Machine-learning estimates, not calculations

compound, space group, case, method, binding energy (positive if they attract) (Mg_Hf(-2) + Mn_i(-1) → Mg_Hf–Mn_i(-3)) [eV]
monoclinic HfO2, P21/c, magnesium at a hafnium site next to a manganese interstitial, ML-estimated HSE06, 0.04